Properties predicted by machine learning for possibly hypothetical materials.

According to ML-r²SCAN0, Ba1 N1 Nb1 O2 [P4/mmm, no. 123] has a static ε_r of 121.
According to ML-r2SCAN, Y2MnIr2 [Immm] has an estimated band gap E_g of 0.00 eV.
At the ML-DD-RSH-CAM level, a Be interstitial in Be1 Cd1 Se2 [Pna2₁, no. 33] (remark: further charges may be stable) shows an acceptor ionization energy (0/-1) of 3.07 eV.
According to ML-r²SCAN with HSE06's shift, In₁₀Ge₁₀Se₈₀ glass (remark: a learned potential made the glass; this method failed a lab check) has an estimated E_g (Tauc) of 1.47 eV.
According to ML-r2SCAN, As3 Co2 Na1 O10 [P1̄, no. 2] has a Tr(κ_L)/3 of the isotopically pure material at room temperature (BTE, r2SCAN functional) of 1.87 W/m-K.
At the ML-r²SCAN+rVV10 with HSE06 band edges level, a hexagonal Sr(0001)/rhombohedral MnTiO₃(101̄4) Schottky contact (remark: this method failed a lab check) shows a Schottky barrier height for electrons of 0.70 eV.
At the ML-HSE06 with spin–orbit coupling level, the AlAs₀.₁₂₅Sb₀.₈₇₅/In₀.₈₇₅Al₀.₁₂₅As₀.₈₁₂₅P₀.₁₈₇₅ interface on a (110) GaSb substrate (remark: this method failed a lab check) shows a CBM of In₀.₈₇₅Al₀.₁₂₅As₀.₈₁₂₅P₀.₁₈₇₅ relative to AlAs₀.₁₂₅Sb₀.₈₇₅ of -1.25 eV.
At the ML-HSE06 level, 85.7SiO₂·8.2TiO₂·2La₂O₃·4.1MgO glass (remark: a learned potential made the glass) shows an estimated band gap including tail states of 4.85 eV.